orthorhombic Ni3Se [Cmcm], (0 1 0)-oriented surface
functional: ML-r²SCAN
surface energy: 0.3 J/m²